Compound, Space group, System, Functional, Remark, Result
TiTe2, C2/c, -, ML-r2SCAN+rVV10, -, modulus of rigidity 20.6 GPa
melt-quenched amorphous Ta–S (55 at.% Ta and 45 at.% S), -, -, ML-r2SCAN with HSE06's shift, a learned potential made the glass; this method failed a lab check, estimated Tauc optical gap 2.77 eV
Zn4SnO5, "R-3m, no. 166", (10-14) surface, ML-r2SCAN, -, work function Φ 4.12 eV
CrF5, "P2_12_12_1, no. 19", -, ML-HSE06, -, estimated energy band gap 3.00 eV
Mg2AlTaP4, Pmn21, at 300 K, ML-r2SCAN, -, lattice thermal conductivity κ_pure of isotopically pure material 17.4 W/mK
C7H7N3OS, "P-1, no. 2", -, ML-r2SCAN+rVV10, -, mh* 6.6 m_0
ScAl4C4, "P-3m1, no. 164", "Al–Sc exchange defect, charge: 0", ML-r2SCAN, -, defect formation energy E_form of a closely spaced antisite pair 2.14 eV
Ta-terminated Ta2B(001)–Pt(001) interface, -, -, ML-r2SCAN+rVV10, this method failed a lab check, work of separation 6.30 J/m²
Hf3Pd4As4, "Pm, no. 6", "neutral missing Pd atom (v_Pd), palladium-rich environment", ML-r2SCAN, -, formation enthalpy 0.98 eV
LiY7Ir16O48, "P31m, no. 157", (10-10) surface, ML-r2SCAN+rVV10, -, E_surf 1.50 J/m²
GaS(0001) (P6_3/mmc)/ZnAl2O4(100) (Fd-3m), -, -, ML-r2SCAN+rVV10 with HSE06 band edges, -, barrier height for holes going from GaS to ZnAl2O4 2.73 eV
amorphous Ta37Cu32Bi31 oxide, -, -, ML-r2SCAN+rVV10, a learned potential made the glass, energy of formation -2.15 eV atom⁻¹
"β-(InxGa1−x)2O3 (x = 0.125)/β-(AlxGa1−x)2O3 (x = 0.625), (−201) orientation, at the in-plane lattice constant of β-In0.25Ga1.75O3", -, -, an ML model of a dielectric-dependent hybrid + SOC, this method failed a lab check, barrier height for holes going from β-In0.25Ga1.75O3 to β-Al1.25Ga0.75O3 0.31 eV
LaBiO3, "Ibca, no. 73", Zr substituting for La (Zr_La), ML-HSE06, further charges may be stable, ε(+/0) − Ev 2.94 eV
Nb2Pt5GaB2, "P4/mbm, no. 127", "v_B migration, path: the easiest", ML-r2SCAN on a learned potential's paths, -, activation energy for migration 1.94 eV
CuMo2O7, "P2/c, no. 13", -, ML-r2SCAN+U, -, conduction-band effective mass 8.9 m_0